Properties predicted by machine learning

Crystal  Symmetry  System  Functional  Remark  Result
ZnCdSe (Zn fraction 0.1875)/AlAs, (110) orientation, at the in-plane lattice constant of GaAs  -  -  ML-HSE06 with spin–orbit coupling  this method failed a lab check  valence-band edge of Zn0.1875Cd0.8125Se above that of AlAs -0.18 eV
ZrS2(0001) on GdNbO4(110), coincidence cell 2  -  -  ML-r2SCAN+rVV10 with HSE06 band edges  4f levels left out  valence-band edge of ZrS2 above that of GdNbO4 -0.30 eV
C2/m Hf2Te(001) on P63mc ZnO(11-20)  -  -  ML-r2SCAN+rVV10 with HSE06 band edges  this method failed a lab check  Schottky barrier to the conduction band -0.11 eV
Sr-Bi-Ga compound Sr2BiGa6  I4/mmm  -  ML-r2SCAN+rVV10  -  rigidity modulus 22.4 GPa
AuFeIrO6 (gold iron iridium oxide)  P4_2nm  -  ML-HSE06 hybrid DFT  -  predicted E_g 0.74 eV
amorphous SiO2/HfO2 with a mixed-oxide dipole layer (50% Tm, 50% Ta)  -  -  ML-r2SCAN meta-GGA  a learned potential made the glass; this method failed a lab check; the HfO2 is largely crystalline  shift in threshold voltage -0.085 V
amorphous Nb47Ca34B19 oxide  -  -  ML-r2SCAN with HSE06's shift  a learned potential made the glass; this method failed a lab check  predicted E_Tauc 4.55 eV
Cu2ZnSnSe4(100) on cubic CsPbBr3(100)  -  -  ML-r2SCAN+rVV10 with HSE06 band edges  -  valence-band edge of Cu2ZnSnSe4 above that of CsPbBr3 -0.38 eV
Hf3Ge2 on GaN(10-10)  -  -  ML-r2SCAN meta-GGA  -  interface energy per unit area 0.41 J m-2
LiAu  Pm-3m  (111) surface  ML-r2SCAN meta-GGA  -  vacuum work function 3.63 eV
Sr4P2O(001) with an Y2C(0001) overlayer, coincidence cell 2  -  -  ML-r2SCAN+rVV10  this method failed a lab check  work of separation per unit area 0.88 J m-2
Bi3Pd2As2  I213  -  ML-r2SCAN+rVV10  -  incompressibility 72 GPa
Ca-Rh-Sn compound CaRhSn2  P3  -  ML-r2SCAN meta-GGA  -  predicted E_g 0.00 eV
Th4UO10 (thorium uranium oxide)  R-3m  V_O⁰ defect, oxygen-rich environment  ML-r2SCAN meta-GGA  -  formation energy E_f 6.29 eV
HfPa2O7  Pa-3  (100) surface, from the bulk band edges  ML-r2SCAN meta-GGA  -  ionisation energy 7.14 eV
Ba2SrSbO6  I4/mmm  -  ML-r2SCAN meta-GGA  -  predicted E_g 0.00 eV